Machine-learned estimates follow: all values approximate what the named method would give, and none is a calculation or measurement. Some random noise has been added.

Our estimated HSE06 estimate of the defect-pair binding energy (all species neutral, positive for attraction) for a pair of adjacent defects in SiGe comprising a vacancy on the Ge sublattice and the Au-on-Si substitution is 1.68 eV.
Our estimated HSE06 estimate of the binding energy of the added interstitial for the complex formed when interstitial Na joins the vacancy-dopant cluster GaV in germanium (remark: all defects neutral) is 1.8 eV.
In the case of substitutional Ru on the Ge site and Y occupying one Ge site in adjacent positions in the SiGe, ordered as zinc blende (the real alloy is random) lattice, the binding energy (energy released when two neutral defects form a neutral pair) from estimated HSE06 is about 0.9 eV.
For a system consisting of an interstitial Al atom as a nearest neighbour of a single Y atom replacing Si in silicon (remark: all defects neutral), the estimated HSE06 defect-defect binding energy is 2.45 eV.
[estimated HSE06] The defect-pair binding energy for the Au interstitial as a nearest neighbour of the Fe_Si substitutional defect in SiGe, ordered as zinc blende (the real alloy is random) (remark: all defects neutral) is 2.6 eV.
With exchange and correlation described by estimated HSE06, the incremental interstitial binding energy for a complex of one vacancy and four Sn on adjoining lattice sites in Ge (Fd-3m) after capturing an extra Mo atom between lattice sites (remark: all defects neutral) is about 2.18 eV.
